This document contains no calculations or measurements, only machine-learned estimates of what each named method would give. Some random noise has been added.

Using ML-r²SCAN, we find that the segregation energy (best interface site versus semiconductor bulk, negative values favour pile-up) for a single gold interstitial at the SiGe(110) face beneath a layer of Ca₅Ge₃ (remark: an idealized interface) is -3.06 eV.
This section concerns an interstitial hydrogen atom at the Ti₃Rh₅/Si(110) interface (remark: an idealized interface), whose interfacial dopant segregation energy in ML-r²SCAN is -1.40 eV.
The ML-r²SCAN functional places the solute segregation energy (energy with the dopant at its preferred interface site less that with it in the semiconductor) for the gold interstitial at the interface that Si(100) forms with Mg (hcp) (remark: an idealized interface) at -2.7 eV.
Property: bulk-to-interface segregation energy; system: the Ag_i defect placed at the ZrGe (FeB type)-on-Ge(100) interface (remark: an idealized interface); ML-r²SCAN value: about -1.75 eV.
Evaluating the interface segregation energy for substitutional boron on the Ge site at an interface site in the Ni₃Si (Cu3Au type)/Ge(100) stack (remark: an idealized interface) with ML-r²SCAN gives about -1.7 eV.
Going by ML-r²SCAN, the best-site segregation energy (interface minus semiconductor interior) for the NiSi/SiGe(110) interface with one tellurium atom in place of a host Si atom (remark: an idealized interface) should be -1.67 eV.
When phosphorus on a host lattice site at the interface of La (fcc) on Si(111) (remark: an idealized interface) is treated with ML-r²SCAN, the segregation energy (best interface site versus semiconductor bulk, negative values favour pile-up) is about -0.5 eV.
If you need the segregation energy (best interface site versus semiconductor bulk, negative values favour pile-up) for sulfur on the Si sublattice at an interface site in the Er₅Si₃/Si(100) stack (remark: an idealized interface), ML-r²SCAN gives about -2.7 eV.
Note on the sulfur interstitial at an interface site in the Pd (fcc)/SiGe(110) stack (remark: an idealized interface): segregation energy per atom (most stable interface position minus a position inside the semiconductor) with ML-r²SCAN is about -1.5 eV.
Next is an interstitial manganese atom at an interface site in the V₅Si₃/SiGe(100) stack (remark: an idealized interface), where ML-r²SCAN puts the interface segregation energy (lowest-energy interface site minus semiconductor bulk site) at -3.1 eV.
The short answer is that the ML-r²SCAN segregation energy for the N_Si substitutional defect at the plane of contact between VSi₂ and Si(110) (remark: an idealized interface) is -2.6 eV.
With exchange and correlation described by ML-r²SCAN, the bulk-to-interface segregation energy for the boron-on-Si substitution at the interface of VGe₂ on SiGe(110) (remark: an idealized interface) is about 0.12 eV.
The predicted segregation energy (minimum dopant energy over interface sites minus its energy within the semiconductor) for the a-TiO₂/Si(100) interface with one hafnium atom in an interstitial position (remark: an idealized interface; a learned potential made the glass), using ML-r²SCAN, is -4.17 eV.
The table lists the ML-r²SCAN energy of segregation (dopant at the optimal interface site minus dopant in the semiconductor) for one scandium atom in an interstitial position at the interface of Bi (arsenic type) on SiGe(100) (remark: an idealized interface) as -1.72 eV.
The ML-r²SCAN bulk-to-interface segregation energy for an interstitial boron atom at the plane of contact between NiGe and SiGe(100) (remark: an idealized interface) is -3.8 eV.
